All values below are estimates from a machine-learned model of what the named method would give, not calculations or measurements. Some random noise has been added.

Note on an extra Cu atom between lattice sites paired with the Bi-on-S substitution at nearest-neighbour distance in bulk 2H-MoS2 (remark: all defects neutral): defect-defect binding energy with ML-predicted HSE06 is about 1.17 eV.
For the defect in Si (Fd-3m) made by adding interstitial W to the GeV complex, the sequential binding energy (energy with which the preformed neutral cluster holds one further neutral interstitial) at the ML-predicted HSE06 level of theory is 3.3 eV.
Note on an interstitial Al atom at the plane of contact between Sr (fcc) and Si(111) (remark: an idealized interface): segregation energy per atom (most stable interface position minus a position inside the semiconductor) with ML-predicted r2SCAN is about -2.6 eV.
For a system consisting of the Mn interstitial with Nb substituting for Si as its nearest neighbour in silicon, the ML-predicted HSE06 neutral complex binding energy is 1.37 eV.
